Estimated by a model fitted to DFT

Task: estimate the ML-HSE06 result for the interstitial C atom carrying total charge +2 in SiO2 (space group P3221) (α-quartz).
Answer: migration energy 1.54 eV

Q: What does ML-estimated r2SCAN give for Ni interstitial in the 0 charge state in bixbyite In2O3?
A: The migration barrier is 0.99 eV.

Q: What does ML-HSE06 give for Fe migration by the interstitial mechanism in GeO2 (space group P42/mnm) (rutile, charge +1)?
A: The migration barrier is 0.39 eV.

Q: What does ML-r2SCAN give for interstitially diffusing Se [0] in InGaAs2 (space group P-4m2) (ordered zinc-blende)?
A: The migration barrier is 0.64 eV.

Q: What does ML-predicted r2SCAN give for Be on interstitial sites, q = +2 in cubic BN?
A: The migration barrier is 1.41 eV.

Task: estimate the estimated r2SCAN result for Fe_C–V_C pair with charge +3 in SiC (space group F-43m) (3C).
Answer: diffusion barrier 6.23 eV

Q: What does ML-predicted r2SCAN give for migration of the vanadium interstitial in wurtzite BeO (space group P6_3mc) (q = +2)?
A: The migration barrier is 1.95 eV.

Task: estimate the ML-estimated r2SCAN result for the interstitial Hf atom, q = +2 in ZnS (space group F-43m) (zinc-blende).
Answer: rate-limiting migration barrier 1.29 eV

Q: What does ML-estimated r2SCAN give for Al_i^+3 in monoclinic ZrO2?
A: The migration energy is 2.25 eV.

Q: What does estimated HSE06 give for interstitial W atoms with charge +1 in θ-Al2O3?
A: The kinetic barrier to long-range diffusion is 0.92 eV.

Task: estimate the surrogate r2SCAN result for migration of interstitial B in Nb (space group Im-3m) (bcc).
Answer: diffusion barrier 1.01 eV

Q: What does estimated r2SCAN give for Cu migration by the vacancy mechanism in Al (space group Fm-3m) (fcc, on Al's site, paired with a vacancy of Al)?
A: The diffusion barrier is 0.79 eV.